Parameter used for Co₂NbTi₄As₅Sn₄ — ML-estimated Young modulus: 123 gigapascals
Parameter used for Y₂Te₂O₇ — ML-estimated bulk modulus K: 68 GPa